{"compound": "rhombohedral C12Lu2Zr11", "space_group": "R-3m, No. 166", "system": "(10-17) surface plane", "method": "ML-r²SCAN", "work function [eV]": 3.8}